Output of a DFT surrogate for materials that may not exist (not simulated directly)

When the palladium–gallium anti-site defect pair in PdGaMn4 (P-1, no. 2) (charge: 0) is calculated with ML-r2SCAN, the formation energy of a close antisite pair is 0.27 eV.
When Cu and Ge on each other's sites in Cu5Ge2S7 (C2) (charge: 0) is calculated with ML-r2SCAN, the formation energy of a close antisite pair is 1.30 eV.